Predictions of a model fitted to DFT (not simulated directly).

Formula; Space group; Case; Method; Remark; Result
Zn0.4375Mg0.5625S0.5625Se0.4375–GaAs heterointerface, pseudomorphic on GaSb(110); -; -; ML-HSE06 + spin-orbit coupling; this method failed a lab check; conduction band offset ΔEc (positive if lower in Zn0.4375Mg0.5625S0.5625Se0.4375) -0.75 eV
Ag (111)/NaTaO3 (010) (orthorhombic perovskite type) interface; -; -; ML-r2SCAN+rVV10; this method failed a lab check; ideal work of separation 0.52 J m-2
Pmmn Cu3Al(001) on Fm-3m MgO(100); -; -; ML-r2SCAN+rVV10 with HSE06 band edges; this method failed a lab check; electron Schottky barrier 3.35 eV
YSc2P3; P-3m1; -; ML-r2SCAN meta-GGA; -; Drude plasma frequency 2.32 eV
amorphous La49Si39Fe12 oxide; -; -; ML-HSE06 hybrid DFT; a learned potential made the glass; predicted band gap including tail states 5.18 eV
amorphous Nb96Ba4 oxide; -; -; ML-r2SCAN with HSE06's shift; "a learned potential made the glass; this method failed a lab check"; predicted optical gap E_opt from Tauc extrapolation 4.15 eV
(001) tetragonal strontium hafnium nitride SrHfN2 surface; P4/nmm; from the bulk band edges; ML-r2SCAN meta-GGA; -; ionization potential 2.59 eV
TaMoN/In2AsP (110); -; -; ML-r2SCAN with HSE06 band edges; this method failed a lab check; electron Schottky barrier -0.12 eV
amorphous Si61La32Pb7 oxide; -; -; ML-r2SCAN meta-GGA; a learned potential made the glass; static dielectric constant ε0 11.1
(100) cubic strontium antimonide Sr4Sb3 surface; I-43d; -; ML-r2SCAN+rVV10; -; surface energy γ 0.66 J m-2
GaAs; F-43m; C on As's site; ML-DD-RSH-CAM; further charges may be stable; trap level Et − Ev (+/0) 0.01 eV
K3ScCr2Se6; C2/m; -; ML-r2SCAN meta-GGA; -; modulus of rigidity 29.8 GPa
MnCN2; P63/mmc; -; ML-r2SCAN+U and HSE06; -; high-frequency dielectric constant 4.37
(0001) hexagonal Y3Al6Zn12Si2Ni7 surface; P-6m2; -; an ML model of the study of adsorption in HSE06 (starting from r2SCAN's structures); -; E_ads(S) from HSE06 -2.12 eV
P6/mmm YSi2 (10-10) contact to Fddd Ag2SeO4 (011); -; -; ML-r2SCAN+rVV10 with HSE06 band edges; this method failed a lab check; electron Schottky barrier 0.25 eV
Cd2GeSiP4; I-4; As on Si's site; ML-DD-RSH-CAM; further charges may be stable; trap level Et − Ev (+/0) 1.50 eV